Surrogate-model predictions

According to ML-hybrid DFT (HSE06), a Si–Mn defect pair (Si(i)–Mn(i)) in c-Si has a binding energy (positive if they attract) (Fermi level at mid-gap) of 2.13 eV.